Rough figures, taken from calculations and perturbed at random

When a complex of Ge at a Zr site and substitutional Sc on the Zr sublattice in monoclinic ZrO2 [P21/c] is calculated with approximate HSE06, the fixed-charge binding energy (q = -1) is 0.25 eV.
We ran approximate HSE06 on a nearest-neighbor pair of a hydrogen interstitial and niobium replacing a molybdenum atom in bulk 2H-MoS2 and found that its charge-neutral pair binding energy is 1.65 eV.